ML-r2SCAN predicts that a (001)-oriented surface of orthorhombic AuRu₅Y₆ [Immm] has a surface energy σ of 1.53 J m⁻².

an ML model of a learned potential predicts that melt-quenched amorphous silicon tantalum titanium oxide (Si₀.₄₉Ta₀.₃₆Ti₀.₁₅O₂.₁₈) has a density of 4.07 g/cc.

ML-r2SCAN+rVV10 gives tetragonal Cs₆NiPt₂Se₂₀ [P4̄b2] a ΔHf of -0.66 eV atom⁻¹.

ML-r2SCAN with HSE06 band edges gives the W₅Si₃/GaN(0001̄) contact (remark: this method failed a lab check) an electron Schottky barrier of 0.28 eV.

ML-r2SCAN predicts that rhombohedral B₅CoTa₃ [R32] has a bulk modulus K of 302 GPa.

ML-RPBE gives a (0001)-oriented surface of trigonal CSi₂H [P3̄m1] a DFT (RPBE) adsorption energy for H* of 1.32 eV.

ML-r2SCAN predicts that melt-quenched amorphous aluminum scandium phosphorus oxide (Al₀.₅₅Sc₀.₄P₀.₀₅O₁.₅₅) (remark: a learned potential made the glass) has a dielectric constant κ (static) of 12.2.

ML-r2SCAN+rVV10 gives hexagonal As₈Mg₂Ni₂Sb₃Sr₁₂ [P6₃mc] a plasma energy ħω_p of 1.06 eV.

ML-r2SCAN with HSE06's shift gives amorphous Si65Al30Y5 oxynitride with 50% N (remark: a learned potential made the glass; this method failed a lab check) a predicted optical gap E_opt from Tauc extrapolation of 4.96 eV.

ML-r2SCAN gives Pd5GaP [P4/mmm] a predicted band gap of 0.00 eV.

ML-r2SCAN+rVV10 gives orthorhombic thallium tribromide (TlBr₃) [Pnma] a hole effective mass mh* of 2.28 mₑ.

ML-r2SCAN predicts that largely disordered Ca3Ba on amorphous Al2O3 with 7 O/nm² between them (remark: a learned potential made the glass; this method failed a lab check) has a metal gate effective work function of 3.12 eV.